Machine-learning estimates, not calculations

We ran ML-r²SCAN+rVV10 on Zn(0001) [P63/mmc]/Sb(0001) [R-3m] and found that its ideal work of separation (W_sep) is 0.55 J/m^2.

We ran ML-r²SCAN+rVV10 on Pm-3m SrTl(111) on I4/mmm In(110) and found that its ideal work of separation (W_sep) is 1.39 J/m^2.